Throughout this document, values are a machine-learned model's estimates of what the named functional would produce, not calculations or measurements. Some random noise has been added.

The estimated HSE06 data give the sequential binding energy (energy with which the preformed neutral cluster holds one further neutral interstitial) for the complex formed when interstitial Li joins a dopant-vacancy complex of composition Te4V in Ge as 0.5 eV.
For the best-site segregation energy of the F interstitial located at the Si(111)/V3Pd (relaxed from COD 1523039) boundary (remark: an idealized interface), estimated r2SCAN yields -2.04 eV.
Property: relaxed work of separation (cost per unit area of detaching the film, with the impurity on the more favourable face); system: Au(111)/TiO2-ended cubic perovskite-type SrTiO3(001) with Al impurities at 1.2e15 cm⁻² between film and substrate (remark: not checked against measurements); estimated r2SCAN value: about 0.71 J/m2.
If estimated r2SCAN is used for an overlayer of Mg(0001) on rock salt-type TiN(001) with a sheet density of 5.1e14 B atoms per cm² at the buried interface (remark: not checked against measurements), the resulting relaxed work of separation (impurity left on the energetically preferred surface) is 1.27 J/m2.
Evaluating the dopant segregation energy for the C_i defect sitting between the Pt2Si film and the SiGe(110) surface (remark: an idealized interface) with estimated r2SCAN gives -0.61 eV.
Density functional theory with estimated HSE06 puts the pair binding strength (energy by which the neutral pair lies below its separate neutral constituents) for the Bi-on-Si substitution paired with one Ga atom in place of a host Si atom at nearest-neighbour distance in SiGe (F-43m) at about 1.4 eV.
Here the relaxed separation energy per unit area for NiAl(110) deposited over Cl at 1/2 monolayer coverage on HfO2(111) (baddeleyite structure) (remark: this method failed a lab check: a work of adhesion's change between two substrates) is given by estimated r2SCAN+rVV10 as 0.5 J/m².
Our estimated HSE06 estimate of the neutral-pair binding energy (positive when the pair is more stable than its separate neutral parts) for SiGe with the Na-on-Si substitution sitting right next to one Au atom in place of a host Si atom is about 0.55 eV.
With the estimated HSE06 functional, the defect-pair binding energy (all species neutral, positive for attraction) for a single N interstitial in the first coordination shell of an extra Pt atom between lattice sites in CeO2 (Fm-3m) works out to 3.2 eV.
When Al(111) deposited over N impurities at 8.1e14 cm⁻² on wurtzite-type AlN(10-10) (remark: this method failed its lab check) is treated with estimated r2SCAN+rVV10, the impurity-modified work of separation is about 2.6 J/m².
Density functional theory with estimated HSE06 puts the neutral-pair binding energy (positive when the pair is more stable than its separate neutral parts) for one W atom in place of a host Ge atom and the Ni-on-Ge substitution side by side in germanium at about 0.9 eV.
Entry for a pair of adjacent defects in bulk 2H-MoS2 comprising substitutional Ba on the Mo site and Ta on the Mo sublattice: estimated HSE06 pair binding energy (neutral charge states, negative if unbound) = 0.7 eV.
Checked the estimated HSE06 pairwise binding energy for Fe at a site normally held by Zn and the Pd interstitial side by side in zinc-blende ZnS (remark: all defects neutral) and got 1.5 eV.
For the Al3Sc(111)-on-YOF(0001) (rhombohedral oxyfluoride structure) interface carrying 6.9 H atoms per square nanometre (remark: this method failed a lab check: a work of adhesion's change between two substrates), the relaxed separation work at the estimated r2SCAN+rVV10 level of theory is 0.56 J/m².
The estimated HSE06 value of the incremental binding energy (separate cluster and interstitial minus the combined complex, all neutral) for a single B interstitial held at a cluster of one N substituted next to a vacancy in Ge is 4.1 eV.
The estimated r2SCAN functional places the relaxed separation energy per unit area for Ta(110) deposited over a sheet density of 1.3e15 C atoms per cm² on Al2O3(11-20) (corundum structure) (remark: not checked against measurements) at 1.43 J/m2.
The pair dissociation energy (energy needed to split the neutral pair into isolated neutral defects) for substitutional Si on the F site in the first coordination shell of the As_F substitutional defect in fluorite CaF2, according to estimated HSE06, is about 2.8 eV.
